ML estimates (not first-principles results):

Calculations on Bi2CdO4 (space group P21/c) with ML-HSE06 yield a predicted band gap of 3.60 eV.

Calculations on CaGeSe2 (space group P21/c) with ML-HSE06 yield a predicted band gap of 1.62 eV.

Calculations on NaUVO6 (space group P-1) with ML-HSE06 yield a predicted band gap of 4.02 eV.

Calculations on Li15Al3B2O15 (space group P-1) with ML-HSE06 yield a predicted band gap of 6.44 eV.

With ML-HSE06, we obtain for FrFe2Cl7 (space group R-3m) a predicted band gap of 2.97 eV.

With ML-GW (G0W0@r2SCAN), we obtain for CsCr3Co3S6O17 (space group R3) a predicted band gap of 3.11 eV.

Calculations on Sn2Se3S (space group Pmmn) with ML-HSE06 yield a predicted band gap of 1.03 eV.

Calculations on C5H6Cl2HgI2N2 (space group P-1) with ML-HSE06 yield a predicted band gap of 3.56 eV.

With ML-HSE06, we obtain for Cu2Pa2PuSe6 (space group C2/m) a predicted band gap of 0.27 eV.

With ML-DD-RSH-CAM with spin-orbit coupling, we obtain for HoInH2O4 (space group Pmn21) (remark: 4f levels left out) a predicted band gap of 5.85 eV.

With ML-HSE06, we obtain for K2CuVTe4 (space group Fddd) a predicted band gap of 1.09 eV.

With ML-HSE06, we obtain for Gd2SrFe2O8 (space group P1) a predicted band gap of 1.23 eV.

Calculations on Fr2Dy2Hf2SeO10 (space group Cm) with ML-HSE06 (remark: 4f levels left out) yield a predicted band gap of 4.33 eV.

Calculations on Nd2PmPa3O12 (space group Fddd) with ML-HSE06 (remark: 4f levels left out) yield a predicted band gap of 4.49 eV.

Calculations on Ag4NiCe4O12 (space group Pc) with ML-HSE06 yield a predicted band gap of 1.50 eV.

With ML-HSE06, we obtain for Li2SnTe3 (space group Fdd2) a predicted band gap of 1.67 eV.